Q: What does an ML model of the study of adsorption in HSE06 (starting from r2SCAN's structures) give for the (0001) facet of PdS8Zr4 (R-3m, rhombohedral)?
A: The adsorption energy E_ads of H at the HSE06 level is 0.41 eV.

Task: estimate the ML model of the study of adsorption in HSE06 (starting from r2SCAN's structures) result for the (101) surface of NdIr2Ge (Pmma).
Answer: ΔE_ads(H2O) at the HSE06 level -0.81 eV

Q: What does ML-RPBE give for the (201) facet of B2MoRh2 (P4/mbm, tetragonal)?
A: The RPBE adsorption energy of C is 1.83 eV.

Task: estimate the ML-BEEF-vdW, on RPBE's structures result for the (0001) facet of CuO8Zr4 (P3m1, trigonal).
Answer: energy of adsorption E_ad of nitrogen at the BEEF-vdW level 0.83 eV